Estimates, from a fitted model

Table. ML-estimated Debye temperature θ_D [kelvins].
Fe2AlC is 553
Bi1.3As0.7Pt (Pa-3) is 232
TlZnS2 is 203
CaB is 455
SmSiPd3 is 254
Ba0.85Ga0.02Ir3.98As12 is 304
Ni0.85Ta0.16V1.84Se4 is 271
Rb(CuS)2 is 236
Lu2PtSe2 is 201
SrPtAl2 is 276
Mn0.3Ge0.7Te2 is 162
Ce2Fe3Si5 (P4/mnc) is 414
Cd0.0098Sr0.9751Ba0.007VO2.91 is 578
C3Cr2Gd2 is 380
Mg2P2Sr is 424
Rh13La is 389